Estimates, from a fitted model

Columns: ML-estimated modulus of compression [GPa]; ML-estimated formation enthalpy [eV/atom]; ML-estimated average volume per atom [Å³ per atom]; ML-estimated α_L [ppm/°C]
MnAlPd2: 141, -0.67, 14.63, 14
Ni$_4$S: 166, -0.18, 11.56, 14
Co$_{2.49}$In$_{0.51}$O$_4$: 212, -1.39, 9.83, 10
Pb3MgTa2O9: 111, -2.37, 13.38, 7.2
Mg$_3$GeO: 86, -1.34, 15.28, 15
ZrSi$_2$GeO$_8$: 203, -3.00, 10.97, 2.7
ZrAs$_2$O$_7$: 74, -2.16, 14.89, 0.1
V0.9Sn0.1O2: 157, -2.41, 10.72, 11
Ag$_2$PdS$_2$: 69, -0.23, 18.30, 14
Al$_{1.002}$Fe$_{0.0006}$Cd$_{0.0024}$HO$_2$: 151, -2.60, 7.24, 9
Pd0.98Ge0.02: 192, -0.04, 14.86, 12
YInV$_2$O$_8$: 130, -2.69, 12.96, 5.3
Na$_9$AsSi$_3$S$_{13}$: 27.9, -1.13, 22.1, 28
MgPt$_2$S$_3$: 109, -0.78, 18.26, 7.2
BaCr$_3$CuO$_{11}$: 46.5, -1.90, 14.37, 12
TiV2O7: 58, -2.61, 15.24, 0.7
K$_3$As$_2$N$_2$O$_6$Fe$_7$: 66, -1.16, 15.23, 16
PdCl: 35.2, -0.47, 20.4, 25
Rb$_5$Sb$_2$Br$_{11}$: 12.0, -1.37, 37.3, 37
TmRuSe$_3$: 88, -1.14, 20.6, 11
Zr0.2Au0.8V2: 191, -0.13, 15.10, 9
CdMn6.8Fe0.2O12: 190, -1.93, 10.16, 8
Mo$_{0.1}$Cr$_{0.9}$B$_2$ (P6/mmm, hexagonal): 234, -0.40, 7.86, 10
TeO: 33.5, -0.81, 18.92, 18
Bi$_{0.55}$Y$_{0.45}$VO$_4$: 113, -2.49, 13.60, 6.9
Si$_{0.49}$C$_{0.51}$O$_2$: 26.5, -2.27, 13.52, 17
GdH$_2$Br: 38.9, -1.19, 16.45, 18
TlMgIn$_2$F$_9$: 53, -2.85, 14.27, 17
TaOs$_2$: 342, -0.16, 15.35, 5.8
Sr$_2$TiSiO$_6$: 180, -3.39, 11.03, 9
Sc$_4$MnV$_2$Cu$_4$O$_{16}$: 147, -2.49, 11.52, 6.8
VGe2: 135, -0.17, 14.89, 13